Estimated by a model fitted to DFT

* 4H-SiC, B_C-F_i pair: ML-estimated HSE06 binding energy (positive if they attract) (B_C(0) + F_i(+1) → B_C–F_i(+1)) 2.17 eV
* monoclinic ZrO2 [P21/c], complex of substitutional Cu on the Zr sublattice and interstitial H: ML-estimated HSE06 energy released by the reaction Cu_Zr(-3) + H_i(+1) → Cu_Zr–H_i(-2) 1.53 eV
* wurtzite GaN, P_N-Y_Ga pair: ML-estimated HSE06 E_B (neutral) -0.44 eV
* monoclinic HfO2, complex of W at a Hf site and a Mn_i interstitial: surrogate HSE06 stabilization energy of the pair in W_Hf(+2) + Mn_i(+4) → W_Hf–Mn_i(+6) -1.41 eV
* zinc-blende ZnS, Te on the S sublattice with one Na atom in place of a host Zn atom as its nearest neighbour: surrogate HSE06 binding energy associated with Na_Zn(-1) + Te_S(0) → Na_Zn–Te_S(-1) 0.06 eV
* wurtzite AlN [P63mc], nearest-neighbor pair of a Ti atom occupying an Al site and La replacing an Al atom: estimated HSE06 binding energy associated with La_Al(+1) + Ti_Al(+1) → La_Al–Ti_Al(+2) -0.15 eV
* HfZrO4 [Pc], single Ag atom replacing Zr next to Ag occupying one Hf site, an ordered alloy: estimated HSE06 pair binding energy at total charge 0 0.89 eV
* β-Si3N4, As_N-Ca_Si complex: ML-HSE06 binding energy of the +1 complex 3.12 eV
* rutile GeO2, Zr atom occupying a Ge site beside a Ta_Ge substitution: ML-estimated HSE06 equilibrium binding energy at mid-gap 0.16 eV
* germanium, first-neighbour pair formed by one N atom in an interstitial position and the V_Ge defect: estimated HSE06 complex binding energy, v_Ge(0) + N_i(+1) → v_Ge–N_i(+1) 2.08 eV
* diamond cubic Si [Fd-3m], nearest-neighbor pair of a H_i interstitial and magnesium on the silicon site: ML-estimated HSE06 binding energy (positive if they attract) (Mg_Si(0) + H_i(+1) → Mg_Si–H_i(+1)) 1.27 eV
* α-quartz SiO2, B_Si-V_Si complex: ML-estimated HSE06 binding energy of the complex formed via B_Si(-1) + v_Si(-3) → B_Si–v_Si(-4) -1.23 eV